Estimated by a model fitted to DFT

Crystal; Theory; Remark; Result
hexagonal NbB2(0001)/orthorhombic ZrGe(001); surrogate r2SCAN+rVV10; -; separation work 4 J m⁻²
tetragonal Ba2SnO4(001)/monoclinic Ba2ZnO3(001); surrogate r2SCAN+rVV10; -; separation work 0.6 J m⁻²
P63/mmc Mg(10-10) on P-3m1 SrMg2N2(0001); surrogate r2SCAN+rVV10; this method failed a lab check: work of separation; separation work 0.9 J m⁻²
P6422 TaSi2(10-10) on Fm-3m BaTe(100); surrogate r2SCAN+rVV10; this method failed a lab check: work of separation; separation work 1.2 J m⁻²
cubic LaMg3(110)/orthorhombic HfSi2(021); surrogate r2SCAN+rVV10; -; separation work 2.5 J m⁻²
cubic KCl(110)/hexagonal K3Bi(10-10); surrogate r2SCAN+rVV10; -; separation work 0.3 J m⁻²
Pmmn Cu3Sn(021) on Pnnm Zr2Se(010); surrogate r2SCAN+rVV10; -; separation work 2.5 J m⁻²
trigonal HfS2(0001)/tetragonal CaCrO4(100); surrogate r2SCAN+rVV10; -; separation work 0.3 J m⁻²
I4/mmm TiAl3(001) on R-3c PrAlO3(01-12); surrogate r2SCAN+rVV10; this method failed a lab check: work of separation; separation work 1.7 J m⁻²
hexagonal ZrNi3(0001)/cubic PtIn2(111); surrogate r2SCAN+rVV10; -; separation work 2.5 J m⁻²
P63/mmc Ti3Al(20-21) on Pnma PtSi(100); surrogate r2SCAN+rVV10; -; separation work 3.9 J m⁻²
cubic YPt2(111)/rhombohedral Ni3C(10-14); surrogate r2SCAN+rVV10; -; separation work 3.8 J m⁻²
tetragonal VNi3(101)/cubic Li2O(111); surrogate r2SCAN+rVV10; this method failed a lab check: work of separation; separation work 1.6 J m⁻²
hexagonal SrPd5(10-10)/rhombohedral B13C2(01-12); surrogate r2SCAN+rVV10; -; separation work 4.2 J m⁻²
cubic TaIr3(111)/trigonal AlPO4(0001); surrogate r2SCAN+rVV10; this method failed a lab check: work of separation; separation work 1.9 J m⁻²
cubic HoTe(100)/orthorhombic VB(010); surrogate r2SCAN+rVV10; -; separation work 2.6 J m⁻²
Fm-3m K2Se(111) on P-3m1 PtS2(0001); surrogate r2SCAN+rVV10; -; separation work 0.3 J m⁻²
F-43m InSb(111)A on Fm-3m ZrO2(111); surrogate r2SCAN+rVV10; -; separation work 0.5 J m⁻²
I4/m Ti4O5(100) on P-6m2 MoP(0001); surrogate r2SCAN+rVV10; -; separation work 3.5 J m⁻²
cubic LiTl(100)/tetragonal RuO2(100); surrogate r2SCAN+rVV10; -; separation work 2.5 J m⁻²
orthorhombic CaNb2O6(100)/monoclinic As2Te3(001); surrogate r2SCAN+rVV10; -; separation work 0.4 J m⁻²
orthorhombic TaB(010)/orthorhombic Ca3SiO(001); surrogate r2SCAN+rVV10; this method failed a lab check: work of separation; separation work 1.6 J m⁻²
La(111)/VC(110) stack; surrogate r2SCAN+rVV10; this method has passed no lab check, and failed one on pairs that react; ideal work of separation (W_sep) 3.8 J m⁻²
trigonal CaMg2N2(0001)/hexagonal InN(0001)A; surrogate r2SCAN+rVV10; -; separation work 2.3 J m⁻²